Values estimated by a neural network for possibly hypothetical materials (not first-principles results).

ML-DFT-r2SCAN predicts that K2Ba3Li3Ca2Sb5 in Pnma has an isotopically pure average lattice thermal conductivity at 300 K (r2SCAN, BTE) of 1.05 W/mK.

ML-DFT-r2SCAN gives TlAg3S2 in P-4 (at 300 K) an isotopically pure lattice thermal conductivity of 0.35 W/mK.

ML-r2SCAN+rVV10 gives CsTbTe2 in R-3m (at 300 K) an isotopically pure lattice thermal conductivity of 2.26 W/mK.

ML-r2SCAN+rVV10 predicts that Tl3Y2BiS6 in C2/m (at 300 K) has an isotopically pure lattice thermal conductivity of 1.07 W/mK.

ML-r2SCAN+rVV10 predicts that Rb3GaS3 in C2/m (at 300 K) has an isotopically pure lattice thermal conductivity of 0.58 W/mK.

ML-DFT-r2SCAN gives GeSc2Se4 in Imm2 (temperature: 300) an isotopically pure average lattice thermal conductivity at 300 K (r2SCAN, BTE) of 1.59 W/mK.

ML-DFT-r2SCAN gives CdAl2As2S in Cmc21 (temperature: 300) an isotopically pure average lattice thermal conductivity at 300 K (r2SCAN, BTE) of 10.8 W/mK.

ML-DFT-r2SCAN predicts that KNaNdAsO5 in P4/nmm (at 300 K) has an isotopically pure lattice thermal conductivity of 2.37 W/mK.

ML-DFT-r2SCAN predicts that In7Si4Te3S13 in P4/mbm (temperature: 300) has an isotopically pure average lattice thermal conductivity at 300 K (r2SCAN, BTE) of 0.98 W/mK.

ML-DFT-r2SCAN gives Cs6Li5Lu3H2F22 in P21/c (at 300 K) an isotopically pure lattice thermal conductivity of 0.69 W/mK.

ML-DFT-r2SCAN gives SrZn4S5 in P-4m2 (temperature: 300) an isotopically pure average lattice thermal conductivity at 300 K (r2SCAN, BTE) of 4.6 W/mK.

ML-r2SCAN+rVV10 gives ordered Ge3As3.5P0.5 in C2 (temperature: 300) an isotopically pure average lattice thermal conductivity at 300 K (r2SCAN, BTE) of 13.5 W/mK.